Surrogate-model predictions

We ran surrogate r²SCAN+rVV10 on YPd<sub>3</sub>(111) deposited on Ti<sub>3</sub>Al(0001) and found that its work of separation is 3.92 J m⁻².

When CoSi(110) deposited on AlTi<sub>4</sub>N<sub>3</sub>(0001) is calculated with surrogate r²SCAN+rVV10, the work of separation is 4.34 J m⁻².

When Al(100) deposited on Ir<sub>3</sub>Si(101) is calculated with surrogate r²SCAN+rVV10, the work of separation is 4.45 J m⁻².

We ran surrogate r²SCAN+rVV10 on Pt(100) deposited on Sm<sub>2</sub>O<sub>2</sub>Te(101) (remark: this method failed a lab check: work of separation) and found that its work of separation is 1.84 J m⁻².

When P21212 Pd7Se4(110) on Pnnm Zr2Se(010) is calculated with surrogate r²SCAN+rVV10, the work of separation is 3.15 J m⁻².

We ran surrogate r²SCAN+rVV10 on Fm-3m Au(111) on Cmcm BaPdS2(010) (remark: this method failed a lab check: work of separation) and found that its work of separation is 0.86 J m⁻².

We ran surrogate r²SCAN+rVV10 on Nb<sub>6</sub>C<sub>5</sub>(11-1) deposited on CuAl(001) and found that its work of separation is 3.32 J m⁻².

When monoclinic BiVO<sub>4</sub>(11-1) deposited on Ag<sub>2</sub>ZnSiS<sub>4</sub>(010) is calculated with surrogate r²SCAN+rVV10, the work of separation is 0.54 J m⁻².

We ran surrogate r²SCAN+rVV10 on LaRh<sub>2</sub>(111) deposited on Ba<sub>3</sub>P<sub>2</sub>O<sub>8</sub>(0001) (remark: this method failed a lab check: work of separation) and found that its work of separation is 1.26 J m⁻².

When YNi<sub>2</sub>(111) deposited on LaPd<sub>3</sub>(110) is calculated with surrogate r²SCAN+rVV10, the work of separation is 3.41 J m⁻².

When As(0001) deposited on Zr<sub>2</sub>Se(110) is calculated with surrogate r²SCAN+rVV10, the work of separation is 2.61 J m⁻².

We ran surrogate r²SCAN+rVV10 on P4/nmm CuMnAs(100) on Pnma MoO3(100) (remark: this method failed a lab check: work of separation) and found that its work of separation is 1.38 J m⁻².

When CuAl(001) deposited on Bi<sub>2</sub>OS<sub>2</sub>(001) is calculated with surrogate r²SCAN+rVV10 (remark: this method failed a lab check: work of separation), the work of separation is 0.98 J m⁻².

When PtTe(0001) deposited on W<sub>2</sub>C(111) is calculated with surrogate r²SCAN+rVV10, the work of separation is 1.99 J m⁻².

We ran surrogate r²SCAN+rVV10 on I4/mmm In(101) on C2/m TaSb2(20-1) and found that its work of separation is 1.21 J m⁻².

When ScTe(10-10) deposited on TiSi<sub>2</sub>(001) [Fddd] is calculated with surrogate r²SCAN+rVV10, the work of separation is 1.1 J m⁻².